Neural-network predictions for real and hypothetical materials (not calculations).

an ML model of a dielectric-dependent hybrid with spin–orbit coupling predicts that the NaTaO3/SrSnO3 heterojunction, strained to PrScO3 (001) (remark: this method failed a lab check) has a conduction-band edge of SrSnO3 above that of NaTaO3 of -0.17 eV.
an ML model of a dielectric-dependent hybrid with spin–orbit coupling gives the BaxPb1−xHfO3 (x = 0.5)/PbSnO3 heterojunction, strained to CaTiO3 (001) (remark: this method failed a lab check) a conduction-band edge of PbSnO3 above that of Ba0.5Pb0.5HfO3 of -0.64 eV.
an ML model of a dielectric-dependent hybrid with spin–orbit coupling predicts that the BaHfxTi1−xO3 (x = 0.75)/BaxPb1−xSnO3 (x = 0.5) heterojunction, strained to LaGaO3 (001) (remark: this method failed a lab check) has a conduction-band edge of Ba0.5Pb0.5SnO3 above that of BaHf0.75Ti0.25O3 of -1.06 eV.
an ML model of a dielectric-dependent hybrid with spin–orbit coupling predicts that the β-AlGaO3/β-(AlxGa1−x)2O3 (x = 0.375) heterojunction, strained to β-Al0.25Ga1.75O3 (010) (remark: this method failed a lab check) has a conduction-band edge of β-Al0.75Ga1.25O3 above that of β-AlGaO3 of -0.32 eV.
an ML model of a dielectric-dependent hybrid with spin–orbit coupling predicts that the LaScxIn1−xO3 (x = 0.75)/AgTaxNb1−xO3 (x = 0.25) heterojunction, strained to LaGaO3 (001) (remark: this method failed a lab check) has a conduction-band edge of AgTa0.25Nb0.75O3 above that of LaSc0.75In0.25O3 of -3.40 eV.
an ML model of a dielectric-dependent hybrid with spin–orbit coupling gives the BiScxIn1−xO3 (x = 0.5)/CaZrxTi1−xO3 (x = 0.5) heterojunction, strained to Ba0.5Ca0.5TiO3 (001) (remark: this method failed a lab check) a conduction-band edge of CaZr0.5Ti0.5O3 above that of BiSc0.5In0.5O3 of 0.02 eV.
an ML model of a dielectric-dependent hybrid with spin–orbit coupling gives the BaxSr1−xTiO3 (x = 0.5)/PbTiO3 heterojunction, strained to SrTiO3 (001) (remark: this method failed a lab check) a conduction-band edge of PbTiO3 above that of Ba0.5Sr0.5TiO3 of -0.01 eV.
an ML model of a dielectric-dependent hybrid with spin–orbit coupling predicts that the Sr0.5Ca0.5Hf0.75Sn0.25O3/SrxPb1−xTiO3 (x = 0.5) heterojunction, strained to SrHf0.5Ti0.5O3 (001) (remark: this method failed a lab check) has a conduction-band edge of Sr0.5Pb0.5TiO3 above that of Sr0.5Ca0.5Hf0.75Sn0.25O3 of -2.53 eV.